Rough figures, taken from calculations and perturbed at random.

As for TaN(100)/ML WSe2, the unrelaxed work of separation with approximate r2SCAN+rVV10 comes out at about 0.4 J/m².
For the (C_O–Zr_Hf) defect complex in o-hafnium oxide (Pca21), the approximate HSE06 binding energy (positive if they attract) (C_O(+3) + Zr_Hf(0) → C_O–Zr_Hf(+3)) is -0.07 eV.
Estimated electron barrier from the first layer into the second for the GaAs/In0.0625Al0.9375P0.625Sb0.375 interface on a (001) GaAs substrate (approximate HSE06 + SOC): -0.1 eV.
Question: For migration of the F_O–V_O pair in tetragonal zirconia (3+ charge state) (remark: The guest and the vacancy have formal charges of one sign, so they may repel, and be kept together only by the definition), what is the top of the highest hop in which the guest moves in approximate r²SCAN? Answer: about 0.1 eV.
